At the ML-r²SCAN level, monoclinic In2NbO3 (indium niobium oxide) (space group P2_1/c) (remark: without LO-TO splitting) shows a top optical phonon of 681 cm⁻¹.
According to ML-r²SCAN, the (100) facet of cubic CeV2O7 (cerium vanadium oxide) (space group Pa-3) has a surface energy of 0.43 J/m².
According to ML-r²SCAN+U+rVV10, monoclinic TlNiInI6 (thallium nickel indium iodide) (space group P2_1/c) (remark: without LO-TO splitting) has a top optical phonon of 197 cm⁻¹.
At the ML-r²SCAN+U and HSE06 level, orthorhombic magnesium ferrite (MgFe2O4) (space group Pnma) shows a static permittivity of 29.5.
At the ML-r²SCAN with HSE06 band edges level, P replacing N (P_N) in rhombohedral MgB9N (space group R-3m) (remark: further charges may be stable) shows a transition level above valence band (+1/0) of 0.27 eV.
According to ML-r²SCAN+U, orthorhombic Al3OF7 (space group Pmn2_1) has a mean electron mass of 0.54 electron masses.
According to ML-r²SCAN, the (10-10) facet of hexagonal La15Y2Zn3Si2Ge10 (space group P6_3/mcm) has a surface energy of 0.94 J/m².
At the ML-r²SCAN level, the (321) facet of tetragonal BaAg2As4 (barium silver arsenide) (space group I4/mmm) shows a work function of 3.94 eV.